Compound, Space group, Case, Method, Workfunction [eV]
AlNbLa3O (0001), P-3m1, -, ML-r²SCAN, 2.87
samarium metal (Sm), Fmm2, (100) surface, ML-r²SCAN, 2.83